Estimates from a network trained on simulations for possibly hypothetical materials (not first-principles results).

Within ML-HSE06 with spin–orbit coupling, the aluminum antimonide/In₀.₅Al₀.₅As₀.₆₂₅Sb₀.₃₇₅ interface on a (001) InP substrate (remark: this method failed a lab check) is found to have a band offset VBM(AlSb) − VBM(In₀.₅Al₀.₅As₀.₆₂₅Sb₀.₃₇₅) of 0.2 eV.

cubic YAG (110) covered by cubic titanium nitride (100) was studied in ML-r2SCAN+rVV10 with HSE06 band edges (remark: this method failed a lab check), where its electron injection barrier equals 1.7 eV.

Within ML-r2SCAN meta-GGA, AuY (space group Cmcm) is found to have an intraband plasma frequency of 4.0 eV.

Within ML-r2SCAN with HSE06's shift, zinc indium tungsten oxide glass (Zn₀.₄₂In₀.₃₅W₀.₂₃O₁.₆₃₅) (remark: a learned potential made the glass; this method failed a lab check) is found to have an estimated Tauc gap of 3.4 eV.

CoTeO₃ (2L) was studied in ML-r2SCAN+rVV10 (remark: this method failed a lab check), where its separation energy per unit area equals 0.46 J m-2.

Ca₂O₆TeZr (space group P2₁/c) was studied in ML-r2SCAN+U and HSE06, where its high-frequency dielectric constant equals 4.4.

Within ML-r2SCAN meta-GGA, yttrium in ruthenium at 450 K is found to have a ΔG_seg (bulk → GB) of -1.1 eV.

RhTi₂V (space group P4/mmm) was studied in ML-r2SCAN, from the Fermi surface, where its direction-averaged plasma frequency equals 3.1 eV.

La on the P site (La(P)) in LaMg₂P₃Zn (space group P6₃/mmc) (at the allowed chemical potentials that minimize its formation energy) was studied in ML-r2SCAN with HSE06 band edges (remark: further charges may be stable), where its formation energy for EF in the middle of the band gap equals 3.5 eV.

The (100) surface of ZnMnNiO4 (space group P-1) (from the bulk band edges) was studied in ML-HSE06 hybrid DFT, where its VBM depth below vacuum equals 6.4 eV.

a rhenium trioxide contact to zinc oxide (0001) was studied in ML-r2SCAN with HSE06 band edges (remark: this method failed a lab check), where its electron injection barrier equals 0.4 eV.

Within ML-r2SCAN+rVV10 with HSE06 band edges, the cubic lutetium titanate (110)/K2NiF4-type Ba₂ZrS₄ (001) interface is found to have a band offset VBM(Lu₂Ti₂O₇) − VBM(Ba₂ZrS₄) of -1.8 eV.

Within ML-r2SCAN meta-GGA, Cu₂InLa₂ (space group P4/mbm) is found to have a rigidity modulus of 21 GPa.

Ag₇S₆Sb (space group P422) was studied in ML-r2SCAN meta-GGA, where its average electron effective mass equals 0.22 mₑ.

an amorphous SiO₂–HfO₂ dielectric stack incorporating a layer of Ba–Zr–O with cation fractions of 50% Ba and 50% Zr was studied in ML-r2SCAN meta-GGA (remark: a learned potential made the glass; this method failed a lab check; the HfO2 is largely crystalline), where its gate threshold voltage shift equals -0.86 V.

Nb3Ni on amorphous HfSiO4 was studied in ML-r2SCAN meta-GGA (remark: a learned potential made the glass; this method failed a lab check), where its gate electrode EWF equals 4.1 eV.

Within ML-r2SCAN meta-GGA, silicon boron lithium phosphorus oxide glass (Si₀.₆₆B₀.₂₄Li₀.₀₅P₀.₀₅O₁.₈₃) (remark: a learned potential made the glass) is found to have a static relative permittivity εr of 3.9.

Within ML-HSE06 hybrid DFT, a Mo dopant on an As site (Mo(As)) in AgAsO₆Te (space group P-31c) (remark: further charges may be stable) is found to have a (+1/0) CTL above the VBM of 0.8 eV.

Within ML-r2SCAN meta-GGA, HfVPd6 (space group P63/mmc) is found to have an intraband plasma frequency of 2.8 eV.

Within ML-r2SCAN+rVV10, Ag₂Cu₂Se₂SnTe₂ (space group R-3) is found to have an estimated energy band gap of 0.0 eV.

Within ML-HSE06 hybrid DFT, B₃BaLiS₆ (space group Cc) is found to have an estimated energy band gap of 3.8 eV.

Within ML-r2SCAN+rVV10 with HSE06 band edges, orthorhombic CsCuO (110) covered by cubic vanadium nitride (100) (remark: this method failed a lab check) is found to have an electron injection barrier of 1.6 eV.

BaNi4O8 (space group C2/c) was studied in ML-r2SCAN+U, where its hole effective mass equals 3 mₑ.

A (210) slab of F₁₉GaPbS₆Ti₂ (space group P-1) was studied in ML-r2SCAN meta-GGA, where its surface formation energy equals 0.2 J m-2.